Task: estimate the ML-DFT-r2SCAN result for a crystalline HfRe/a-HfO2 gate stack, interfacial oxygen 2 nm⁻² (remark: a learned potential made the glass; this method failed a lab check).
Answer: gate electrode EWF 3.73 eV

Q: What does ML-DFT-r2SCAN give for a MgTc/a-HfSiO4 gate stack (remark: a learned potential made the glass; this method failed a lab check)?
A: The gate electrode EWF is 3.72 eV.

Q: What does ML-DFT-r2SCAN give for a crystalline Mg3Au/a-ZrO2 gate stack, interfacial oxygen 7 nm⁻² (remark: a learned potential made the glass; this method failed a lab check)?
A: The gate electrode EWF is 3.58 eV.

Task: estimate the ML-DFT-r2SCAN result for Mo3Zn on amorphous HfO2 with 2 O/nm² between them (remark: a learned potential made the glass; this method failed a lab check).
Answer: gate electrode EWF 4.17 eV

Task: estimate the ML-DFT-r2SCAN result for a Tl3Lu/a-HfSiO4 gate stack (remark: a learned potential made the glass; this method failed a lab check).
Answer: gate electrode EWF 3.83 eV

Task: estimate the ML-DFT-r2SCAN result for a Mg3Hf/a-HfO2 gate stack, interfacial oxygen 7 nm⁻² (remark: a learned potential made the glass; this method failed a lab check).
Answer: gate electrode EWF 3.33 eV

Q: What does ML-DFT-r2SCAN give for a crystalline Ti3MoC4/a-HfSiO4 gate stack (remark: a learned potential made the glass; this method failed a lab check)?
A: The gate electrode EWF is 4.54 eV.

Q: What does ML-DFT-r2SCAN give for Zr3Sn on amorphous SiO2 (remark: a learned potential made the glass; this method failed a lab check)?
A: The gate electrode EWF is 3.95 eV.

Task: estimate the ML-DFT-r2SCAN result for W3In on amorphous Al2O3 (remark: a learned potential made the glass; this method failed a lab check).
Answer: gate electrode EWF 4.17 eV

Task: estimate the ML-DFT-r2SCAN result for a crystalline Lu3MnN4/a-ZrO2 gate stack, interfacial oxygen 4.5 nm⁻² (remark: a learned potential made the glass; this method failed a lab check).
Answer: gate electrode EWF 4.17 eV

Q: What does ML-DFT-r2SCAN give for a crystalline V3AlN4/a-ZrO2 gate stack (remark: a learned potential made the glass; this method failed a lab check)?
A: The gate electrode EWF is 3.71 eV.

Q: What does ML-DFT-r2SCAN give for a PbRe/a-HfO2 gate stack (remark: a learned potential made the glass; this method failed a lab check)?
A: The gate electrode EWF is 4.17 eV.

Task: estimate the ML-DFT-r2SCAN result for a MgTa/a-SiO2 gate stack (remark: a learned potential made the glass; this method failed a lab check).
Answer: gate electrode EWF 3.36 eV

Task: estimate the ML-DFT-r2SCAN result for a PtZr/a-HfO2 gate stack (remark: a learned potential made the glass; this method failed a lab check).
Answer: gate electrode EWF 3.64 eV

Task: estimate the ML-DFT-r2SCAN result for a Bi3Ir/a-HfO2 gate stack, interfacial oxygen 2 nm⁻² (remark: a learned potential made the glass; this method failed a lab check).
Answer: gate electrode EWF 4.70 eV

Q: What does ML-DFT-r2SCAN give for an Ir3Ta/a-ZrO2 gate stack (remark: a learned potential made the glass; this method failed a lab check)?
A: The gate electrode EWF is 4.51 eV.

Q: What does ML-DFT-r2SCAN give for an AgHf/a-Al2O3 gate stack (remark: a learned potential made the glass; this method failed a lab check)?
A: The gate electrode EWF is 3.78 eV.

Q: What does ML-DFT-r2SCAN give for a largely disordered AuTl/a-HfO2 gate stack (remark: a learned potential made the glass; this method failed a lab check)?
A: The gate electrode EWF is 4.19 eV.

Q: What does ML-DFT-r2SCAN give for a Tl3Co/a-HfO2 gate stack, interfacial oxygen 7 nm⁻² (remark: a learned potential made the glass; this method failed a lab check)?
A: The gate electrode EWF is 4.94 eV.

Task: estimate the ML-DFT-r2SCAN result for a largely disordered La/a-ZrO2 gate stack (remark: a learned potential made the glass; this method failed a lab check).
Answer: gate electrode EWF 3.56 eV

Task: estimate the ML-DFT-r2SCAN result for a crystalline Al3Tc/a-HfSiO4 gate stack, interfacial oxygen 2 nm⁻² (remark: a learned potential made the glass; this method failed a lab check).
Answer: gate electrode EWF 4.15 eV

Q: What does ML-DFT-r2SCAN give for crystalline WN on amorphous HfSiO4 (remark: a learned potential made the glass; this method failed a lab check)?
A: The gate electrode EWF is 4.51 eV.

Q: What does ML-DFT-r2SCAN give for a crystalline Nb3Ru/a-Al2O3 gate stack (remark: a learned potential made the glass; this method failed a lab check)?
A: The gate electrode EWF is 4.10 eV.

Q: What does ML-DFT-r2SCAN give for Cd3Fe on amorphous Al2O3 (remark: a learned potential made the glass; this method failed a lab check)?
A: The gate electrode EWF is 3.87 eV.